Machine-learning estimates, not calculations

Pt(111) on CaSnO3(001) (orthorhombic perovskite structure) was studied in surrogate r2SCAN+rVV10 (remark: this method failed a lab check: a work of adhesion's change between two substrates), where its ideal work of separation equals 1.6 J/m^2.
Within surrogate r2SCAN+rVV10, Pm-3m LaMg(100) on P21/c Pt5Se4(001) is found to have an ideal work of separation of 2.8 J/m^2.
a V3Sn(100)/Y2Ge2O7(001) stack was studied in surrogate r2SCAN+rVV10 (remark: this method failed a lab check: work of separation), where its ideal work of separation equals 2.4 J/m^2.
Within surrogate r2SCAN+rVV10, a ZrH2(101)/InSb(100) stack (remark: this method failed a lab check: work of separation) is found to have an ideal work of separation of 1.2 J/m^2.
Within surrogate r2SCAN+rVV10, a MoGe2(001)/TaB2(10-11) stack is found to have an ideal work of separation of 2.7 J/m^2.
an IrO2(100)/TiO2(110) (P42/mnm) stack was studied in surrogate r2SCAN+rVV10 (remark: this method failed a lab check: work of separation), where its ideal work of separation equals 0.7 J/m^2.
a Ba2PbO4(001)/cubic GeTe(111) stack was studied in surrogate r2SCAN+rVV10, where its ideal work of separation equals 1.2 J/m^2.
Within surrogate r2SCAN+rVV10, a Pd3Sn(100)/ZrMo2O8(001) stack (remark: this method failed a lab check: work of separation) is found to have an ideal work of separation of 0.9 J/m^2.
a HoTl(100)/RbAlF4(111) stack was studied in surrogate r2SCAN+rVV10 (remark: this method failed a lab check: work of separation), where its ideal work of separation equals 1 J/m^2.
Pnma Pt2Ge3(201) on P-62m Pt2Ge(10-10) was studied in surrogate r2SCAN+rVV10, where its ideal work of separation equals 2.7 J/m^2.
Within surrogate r2SCAN+rVV10, the Ag(001)/TiAl-terminated Ti3AlN(001) interface (remark: this method has passed no lab check, and failed one on pairs that react) is found to have an ideal work of separation of 2.3 J/m^2.
a Ca4As2O(001)/ScNiBi(110) stack was studied in surrogate r2SCAN+rVV10, where its ideal work of separation equals 0.9 J/m^2.
Within surrogate r2SCAN+rVV10, a Ni3Si(100)/RuSi(100) stack (remark: this method failed a lab check: work of separation) is found to have an ideal work of separation of 4.6 J/m^2.
Within surrogate r2SCAN+rVV10, a SrS(100)/IrAs3(100) stack is found to have an ideal work of separation of 0.5 J/m^2.
a ScAlO3(100)/Nb2Se9(010) stack was studied in surrogate r2SCAN+rVV10, where its ideal work of separation equals 0.6 J/m^2.
P-3m1 SnSe2(0001) on I41/amd LuPO4(100) was studied in surrogate r2SCAN+rVV10, where its ideal work of separation equals 0.3 J/m^2.
a HoMg(110)/Au(111) stack was studied in surrogate r2SCAN+rVV10, where its ideal work of separation equals 3.1 J/m^2.
P63/mmc C(0001) on I4/mcm Mo5Si3(100) was studied in surrogate r2SCAN+rVV10, where its ideal work of separation equals 0.7 J/m^2.
a Ba2SnO4(001)/Sb2Se3(101) stack was studied in surrogate r2SCAN+rVV10, where its ideal work of separation equals 0.3 J/m^2.
an InTe(100)/CuGaS2(110) stack was studied in surrogate r2SCAN+rVV10 (remark: this method failed a lab check: work of separation), where its ideal work of separation equals 0.5 J/m^2.
Fm-3m Au(110) on I-42m Cu2CdGeSe4(103) was studied in surrogate r2SCAN+rVV10 (remark: this method failed a lab check: work of separation), where its ideal work of separation equals 1.1 J/m^2.
a Bi3Se4(0001)/VNi3(101) stack was studied in surrogate r2SCAN+rVV10, where its ideal work of separation equals 2.9 J/m^2.
Within surrogate r2SCAN+rVV10, a Pd7Se4(010)/NbAs(001) stack is found to have an ideal work of separation of 3.8 J/m^2.
Within surrogate r2SCAN+rVV10, a Ta(110)/SrGeTeO6(11-20) stack (remark: this method failed a lab check: work of separation) is found to have an ideal work of separation of 4.5 J/m^2.